Rough figures, taken from calculations and perturbed at random

When Cl on S's site next to interstitial H in 2H-WS2 (space group P63/mmc) is calculated with approximate HSE06, the transition level above valence band (+2/0) is 0.5 eV.
We ran approximate HSE06 on a defect pair of an O vacancy and a Nb dopant on a Hf site in monoclinic HfO2 (space group #14) and found that its binding energy (positive if they attract) (Nb_Hf(-1) + v_O(-1) → Nb_Hf–v_O(-2)) is 0.02 eV.
When a defect pair of a Sn dopant on an In site and a Hf dopant on an In site in InGaZnO4 (space group #10) (ordered alloy structure) is calculated with approximate HSE06, the binding energy (positive if they attract) (Hf_In(+1) + Sn_In(+1) → Hf_In–Sn_In(+2)) is -0.52 eV.
When a defect pair of a N dopant on an O site and a Mg dopant on an Al site in sapphire (Al2O3) is calculated with approximate HSE06, the transition level below conduction band (0/-1) is 6.2 eV.
We ran approximate HSE06 on a defect pair of a H interstitial and a H interstitial in α-BeO and found that its binding energy (positive if they attract) (Fermi level at the valence band's top) is -0.43 eV.
When N on O's site next to Y on Zr's site in HfZrO4 (space group Pc) (an ordered alloy) is calculated with approximate HSE06, the binding energy (positive if they attract) (Fermi level at mid-gap) is -0.26 eV.
We ran approximate HSE06 on Fe on Ti's site in tetragonal SrTiO3 (space group I4/mcm) (remark: sensitive to the host's soft mode; the perfect host can distort, which the reference lacks) and found that its transition level above valence band (-1/-2) is 3.29 eV.
We ran approximate HSE06 on a defect pair of a C dopant on a Si site and a C dopant on a N site in β-Si3N4 (space group #176) and found that its transition level above valence band (+2/+1) is 0.09 eV.